Estimated by a model fitted to DFT

| compound | symmetry | system | theory | migration barrier [eV] |
|---|---|---|---|---|
| GaP | F-43m | Ta migration by the interstitial mechanism, zinc-blende, charge +4 | ML-predicted r²SCAN | 2.14 |